BiSF (P1) was studied in ML-r2SCAN+rVV10, where its linear pressure coefficient of Eg equals -46 meV/GPa.

Ba₉Sc₄SnPd₆ (#63) was studied in ML-r2SCAN meta-GGA, where its interband part of Im ε(ω) at a photon energy of 3 eV equals 9.